Within ML-r²SCAN+rVV10, the hexagonal SrAgP(0001)/cubic C(100) interface (remark: this method failed a lab check) is found to have a work of separation of 1.77 J/m². orthorhombic Co14 Fe1 Zn1 [Amm2, orthorhombic] was studied in ML-r2SCAN, where its plasma frequency equals 5.57 eV. a β-(Al₀.₃₇₅Ga₀.₆₂₅)₂O₃/β-Al₀.₅In₀.₂₅Ga₁.₂₅O₃ heterostructure grown on β-Al₁.₅In₀.₅O₃(010) was studied in an ML model of a dielectric-dependent hybrid + SOC (remark: this method failed a lab check), where its electron barrier from the first layer into the second equals -0.56 eV. The (10-14) facet of rhombohedral Mn1 O6 P2 Sr1 [R-3, rhombohedral] (from the bulk band edges) was studied in ML-HSE06, where its ionization energy equals 6.73 eV. Within ML-r²SCAN, quasi-harmonic to first order, rhombohedral sodium bismuth titanate [R3, rhombohedral] is found to have a mean linear thermal expansion at 300 K by r2SCAN of 9.1 10⁻⁶/K. monolayer ZrNCl on ZrTe2 was studied in ML-r²SCAN+rVV10, where its unrelaxed work of separation equals 0.21 J/m². Within ML-r2SCAN, the (010) facet of monoclinic Li3 Nb1 S4 [P2/c, monoclinic] (from the bulk band edges) is found to have an ionization energy of 6.03 eV. Zr2Ti6MoN9 [R-3] was studied in ML-HSE06, where its formation energy equals -1.66 eV per atom. Within ML-r²SCAN+rVV10 with HSE06 band edges, the Ag_Nb defect in orthorhombic Ag3 Nb1 Se2 Te2 [Cmm2, orthorhombic] (in the growth that favours it most) (remark: further charges may be stable) is found to have a formation energy with Fermi level in mid gap of 1.80 eV. Within ML-r2SCAN, the (110) facet of cubic In1 Pt1 Si1 [F-43m, cubic] is found to have a surface energy of 0.98 J/m². Within ML-r2SCAN, tetragonal As1 B2 P1 [P-4m2, tetragonal] is found to have an electron effective mass of 0.32 electron masses. Y2SnN [R-3m] was studied in ML-r2SCAN, where its plasma frequency equals 4.04 eV. Within ML-r²SCAN with HSE06's shift, melt-quenched amorphous 83SiO₂-9.9Ta₂O₅-7Al₂O₃ (mol%) (remark: a learned potential made the glass; this method failed a lab check) is found to have a predicted Tauc gap of 5.32 eV. Within ML-r2SCAN, Y3TiRh12 [P4/mmm] is found to have a formation energy of -0.55 eV per atom. Within ML-r²SCAN+rVV10, melt-quenched amorphous Ge₅₂Si₆Ag₁₀Te₃₂ (remark: a learned potential made the glass) is found to have a density of 5.68 g/cm³. melt-quenched amorphous AlO₁.₁₄₇N₀.₂₃₅ was studied in an ML model of a learned potential, where its density equals 2.98 g/cm³. Within ML-r2SCAN, the V_S (q = 0) defect in rhombohedral As1 Ga1 S1 Zn1 [R3m, rhombohedral] (S-rich) is found to have a formation energy of 3.95 eV. CsGdCl3 [P4/mbm] was studied in ML-r²SCAN+rVV10, where its hole mass equals 1.48 m_e. Within ML-r2SCAN, tetragonal Hf2 In1 Ni2 P1 [I-42d, tetragonal] is found to have a predicted band gap of 0.33 eV. a KTaO₃/Sr₀.₅Ca₀.₅Sn₀.₂₅Ti₀.₇₅O₃ heterostructure grown on BaHf₀.₇₅Ti₀.₂₅O₃(001) was studied in an ML model of a dielectric-dependent hybrid + SOC (remark: this method failed a lab check), where its electron barrier from the first layer into the second equals 0.07 eV. Within ML-r2SCAN, tetragonal Al2 Ga1 Ir5 Zn2 [P4/mmm, tetragonal] is found to have a plasma frequency of 5.85 eV. Within ML-r²SCAN with HSE06 band edges, P on Si's site in Tb3CuSiSe7 [P63] (in the growth that favours it most) (remark: further charges may be stable) is found to have a formation energy with Fermi level in mid gap of 0.65 eV. Within ML-r²SCAN with HSE06's shift, melt-quenched amorphous 29.1B₂O₃-20.1Al₂O₃-31.3SiO₂-19.4ZrO₂ (mol%) (remark: a learned potential made the glass; this method failed a lab check) is found to have a predicted Tauc gap of 5.87 eV. Within ML-r²SCAN+rVV10 with HSE06 band edges, the tetragonal CaHI(001)/orthorhombic LaRhO₃(001) heterojunction, lattice match 2 is found to have a valence offset (film less substrate) of -1.57 eV. Within ML-r²SCAN+rVV10, monoclinic ordered Rb₁.₅Li₀.₅UTe₃ [C2/m, monoclinic] (at 300 K) is found to have an isotopically pure lattice thermal conductivity of 0.89 W/(m K). Within an ML model of a dielectric-dependent hybrid + SOC, a β-Al₀.₅In₀.₂₅Ga₁.₂₅O₃/β-(Al₀.₃₇₅Ga₀.₆₂₅)₂O₃ heterostructure grown on β-AlGaO₃(−201) (remark: this method failed a lab check) is found to have an electron barrier from the first layer into the second of 0.39 eV. Within ML-r2SCAN, tetragonal calcium titanate [P4mm, tetragonal] is found to have a static dielectric constant of 97. Pb2ZrMnO6 [R3m] was studied in ML-r²SCANh, where its static dielectric constant equals 79. Within ML-r2SCAN, Zr8AgGa2Bi4N4 [Pm] is found to have a predicted band gap of 0.00 eV. Within ML-r2SCAN, a-Co₅₅B₂₅Fe₁₄Ni₆ (remark: a learned potential made the glass; the modulus is about 15% above a fully relaxed glass's) is found to have a Young's modulus of 186 GPa. blossite (copper pyrovanadate) was studied in ML-r2SCAN, where its predicted band gap equals 1.28 eV. Within ML-PBEsol, monoclinic ordered Zr₂.₅Ti₀.₅N [C2, monoclinic] is found to have a predicted band gap of 0.00 eV.